Crystal	Theory	Remark	Work of separation [J/m²]
tantalum disilicide (10-11) on top of lanthanum lutetium oxide (001)	ML-r²SCAN+rVV10	this method failed a lab check	1.88
rock-salt niobium nitride (100) on top of KHgF3 (100)	ML-r²SCAN+rVV10	this method failed a lab check	3.11
tetragonal yttrium disilicide (001) on top of silver thiophosphate (100)	ML-r²SCAN+rVV10	this method failed a lab check	0.96
dicobalt silicide (001) on top of gallium arsenide (100), coincidence cell 2	ML-r²SCAN+rVV10	this method failed a lab check	2.54
copper niobium selenide (110) on top of titanium cobalt antimonide (110)	ML-r²SCAN+rVV10	this method failed a lab check	1.57
lanthanum zirconate (110) on top of dysprosium oxide (110)	ML-r²SCAN+rVV10	this method failed a lab check	1.78
titanium monosilicide (110) on top of aluminum antimonide (110)	ML-r²SCAN+rVV10	this method failed a lab check	1.34
neodymium phosphate (001) on top of magnesium germanide (111)	ML-r²SCAN+rVV10	this method failed a lab check	0.76